Estimated by a model fitted to DFT

HfO2 (Pca21), Na on Hf's site next to a vacancy of Hf
functional: surrogate HSE06
binding energy (positive if they attract) (Na_Hf(0) + v_Hf(0) → Na_Hf–v_Hf(0)): 1.53 eV

rhombohedral perovskite LaAlO3, P on Al's site next to interstitial Be
functional: ML-predicted HSE06
binding energy of the +2 complex: 1.03 eV

cubic BN, interstitial Be atom as a nearest neighbour of Sn on the B sublattice
functional: ML-estimated HSE06
remark: shallow levels aren't counted
position of the 0/-1 level above the VBM: 5.26 eV

β-SiC, F on Si's site next to Sc on Si's site
functional: ML-estimated HSE06
energy lowering upon pairing, F_Si(0) + Sc_Si(-1) → F_Si–Sc_Si(-1): 1.25 eV